Approximate values: calculated results with some random noise added.

If approximate HSE06 hybrid DFT is used for magnesium at the scandium position adjacent to silicon at the scandium position (MgSc–SiSc) in cubic O₃Sc₂, the resulting charge-state transition level (+1/+2) referenced to the VBM is 0.63 eV.
Modelling nitrogen at the oxygen position adjacent to the hydrogen interstitial (N_O–Hᵢ) in bixbyite O₃Sc₂ with approximate PBE0, one finds that the charge-state transition level (0/+3) referenced to the VBM is about 1.4 eV.
In this work, the charge-state transition level (−2/−1) referenced to the VBM for nitrogen at the oxygen position adjacent to niobium at the zirconium position (NO–NbZr) in monoclinic O₂Zr (P2₁/c, no. 14) at the approximate HSE06 hybrid DFT level is about 4.85 eV.
Next is phosphorus at the silicon position adjacent to yttrium at the hafnium position (PSi–YHf) in zircon-type HfO₄Si (remark: some electrons of P_Si–Y_Hf(-4) may be the host's own; P_Si–Y_Hf(-4) may not be converged), where approximate PBE0 puts the charge-state transition level (−4/−2) referenced to the VBM at 6.7 eV.
